# Estimates from a network trained on simulations for materials that may not exist (not first-principles results)

ML-r²SCAN run on Lu3O3Cr (R-3) (remark: without LO-TO splitting) finished: highest zone-center phonon = 512 cm⁻¹
ML-r²SCAN run on Ga in Cu at 400 K finished: free energy of segregation to grain boundaries = -0.23 eV
ML-HSE06, on the structure from r²SCAN+U run on As2 O12 Sn1 Ti3 (R-3, #148) finished: electronic permittivity = 4.46
ML-r²SCAN run on Ac1 Ag1 Se2 (P2_1/c, #14) finished: bulk modulus = 55 GPa